Estimated by a model fitted to DFT

monoclinic HfO2, Cu interstitial paired with Ni at an interstitial site at nearest-neighbour distance by ML-HSE06 => binding energy (positive if they attract) (between neutral defects) 0.56 eV
HfZrO4 [Pc], Fe_Hf-La_Zr pair, an ordered alloy by surrogate HSE06 => binding energy (positive if they attract) (Fermi level at the host's own trapped hole's level) 0.39 eV
diamond cubic Si [Fd-3m], nearest-neighbour pair of Li at an interstitial site and Li on the Si sublattice by ML-estimated HSE06 => complex binding energy for total charge 0 1 eV
β-Ga2O3, Al on the Ga site next to interstitial C by ML-estimated HSE06 => binding energy in the neutral charge state 0.08 eV
α-Al2O3, substitutional Mo on the Al site and a single Y atom replacing Al on neighbouring sites by ML-predicted HSE06 => binding energy (positive if they attract) (Mo_Al(+1) + Y_Al(0) → Mo_Al–Y_Al(+1)) 0.17 eV
B4 ZnO, substitutional silicon on the zinc sublattice paired with tantalum substituting for zinc by estimated HSE06 => reaction energy gain for Si_Zn(+2) + Ta_Zn(+1) → Si_Zn–Ta_Zn(+3) -0.96 eV
4H-SiC [P63mc], vanadium (V, which isn't a vacancy) on Si's site next to interstitial Cr by ML-estimated hybrid DFT (HSE06) => Eb for vanadium_{Si}[0] + Cr_{i}[+] → (vanadium_{Si}-Cr_{i})[+] (isolated defects minus complex) 1.35 eV
wurtzite AlN [P63mc], K at an Al site paired with interstitial Al by ML-predicted HSE06 => binding energy (positive if they attract) (K_Al(0) + Al_i(+3) → K_Al–Al_i(+3)) 2.05 eV
low quartz (SiO2), one Si atom in place of a host O atom immediately neighbouring the Be_Si substitutional defect by estimated HSE06 => binding energy (positive if they attract) (Be_Si(0) + Si_O(+2) → Be_Si–Si_O(+2)) 7.54 eV
wurtzite GaN, extra F atom between lattice sites and the Ga_i defect side by side by ML-estimated HSE06 => binding energy (positive if they attract) (F_i(-1) + Ga_i(+1) → F_i–Ga_i(0)) 1.11 eV
cubic GaAs, C atom occupying an As site paired with an extra, interstitial Na atom by ML-HSE06 => energy lowering upon pairing, C_As(-1) + Na_i(+1) → C_As–Na_i(0) 0.25 eV